Estimated by a model fitted to DFT

## 4H-SiC (space group P63mc), Si monovacancy with the Bi_C substitutional defect as its nearest neighbour
surrogate HSE06 results
binding energy (positive if they attract) (Fermi level at mid-gap): 4.78 eV

## SnO (space group P4/nmm), Sb migration by the interstitial mechanism, tetragonal, charge +3
ML-predicted HSE06 results
migration barrier: 1.11 eV